Q: What does ML-r²SCAN give for a-Al₂O₃ with a Nb₃Ta overlayer, with 7 interfacial O atoms per nm² (remark: a learned potential made the glass)?
A: The unrelaxed W_sep is 2.19 J/m².

Q: What does ML-r²SCAN give for NbZr on amorphous Al2O3 (remark: a learned potential made the glass)?
A: The unrelaxed W_sep is 3.42 J/m².

Task: estimate the ML-r²SCAN result for a-HfO₂ with a W₃Au overlayer, with 4.5 interfacial O atoms per nm² (remark: a learned potential made the glass).
Answer: unrelaxed W_sep 2.95 J/m²

Q: What does ML-r²SCAN give for a-Al₂O₃ with a largely disordered LaSb overlayer (remark: a learned potential made the glass)?
A: The unrelaxed W_sep is 1.96 J/m².

Q: What does ML-r²SCAN give for a-ZrO₂ with a crystalline Mo₃TiN₄ overlayer (remark: a learned potential made the glass)?
A: The unrelaxed W_sep is 2.19 J/m².

Q: What does ML-r²SCAN give for RhBa on amorphous Al2O3 (remark: a learned potential made the glass)?
A: The unrelaxed W_sep is 1.72 J/m².

Task: estimate the ML-r²SCAN result for a-ZrO₂ with a FeZn overlayer, with 2 interfacial O atoms per nm² (remark: a learned potential made the glass).
Answer: unrelaxed W_sep 1.94 J/m²

Q: What does ML-r²SCAN give for a-ZrO₂ with a Ni₃Hf overlayer (remark: a learned potential made the glass)?
A: The unrelaxed W_sep is 2.85 J/m².

Task: estimate the ML-r²SCAN result for a-Al₂O₃ with a BaLa overlayer (remark: a learned potential made the glass).
Answer: unrelaxed W_sep 2.50 J/m²

Task: estimate the ML-r²SCAN result for a-Al₂O₃ with a RuBa overlayer (remark: a learned potential made the glass).
Answer: unrelaxed W_sep 1.78 J/m²

Q: What does ML-r²SCAN give for a-Al₂O₃ with a crystalline Zr₃Hf overlayer, with 2 interfacial O atoms per nm² (remark: a learned potential made the glass)?
A: The unrelaxed W_sep is 3.37 J/m².

Q: What does ML-r²SCAN give for a-SiO₂ with a Pt₃Cu overlayer (remark: a learned potential made the glass)?
A: The unrelaxed W_sep is 0.54 J/m².

Q: What does ML-r²SCAN give for crystalline TiN on amorphous HfO2 (remark: a learned potential made the glass)?
A: The unrelaxed W_sep is 1.80 J/m².

Task: estimate the ML-r²SCAN result for a-HfO₂ with a Re₃Lu overlayer (remark: a learned potential made the glass).
Answer: unrelaxed W_sep 3.45 J/m²

Q: What does ML-r²SCAN give for a-SiO₂ with a Ni₃Mo overlayer (remark: a learned potential made the glass)?
A: The unrelaxed W_sep is 0.72 J/m².

Q: What does ML-r²SCAN give for a-Al₂O₃ with a crystalline TiAlN₂ overlayer, with 2 interfacial O atoms per nm² (remark: a learned potential made the glass)?
A: The unrelaxed W_sep is 3.33 J/m².

Task: estimate the ML-r²SCAN result for a-HfSiO₄ with a crystalline TiZrN₂ overlayer (remark: a learned potential made the glass).
Answer: unrelaxed W_sep 1.33 J/m²

Q: What does ML-r²SCAN give for a-ZrO₂ with an Au₃La overlayer (remark: a learned potential made the glass)?
A: The unrelaxed W_sep is 2.17 J/m².

Task: estimate the ML-r²SCAN result for a-Al₂O₃ with a Ni₃Au overlayer, with 7 interfacial O atoms per nm² (remark: a learned potential made the glass).
Answer: unrelaxed W_sep 1.95 J/m²

Q: What does ML-r²SCAN give for crystalline HfMoC2 on amorphous Al2O3 with 7 O/nm² between them (remark: a learned potential made the glass)?
A: The unrelaxed W_sep is 2.08 J/m².

Task: estimate the ML-r²SCAN result for a-SiO₂ with a crystalline AgNi overlayer (remark: a learned potential made the glass).
Answer: unrelaxed W_sep 0.34 J/m²

Task: estimate the ML-r²SCAN result for a-HfO₂ with an OsRh overlayer (remark: a learned potential made the glass).
Answer: unrelaxed W_sep 1.88 J/m²

Task: estimate the ML-r²SCAN result for a-ZrO₂ with a largely disordered PtY overlayer, with 7 interfacial O atoms per nm² (remark: a learned potential made the glass).
Answer: unrelaxed W_sep 3.87 J/m²

Q: What does ML-r²SCAN give for a-Al₂O₃ with a crystalline HfSc overlayer, with 2 interfacial O atoms per nm² (remark: a learned potential made the glass)?
A: The unrelaxed W_sep is 4.01 J/m².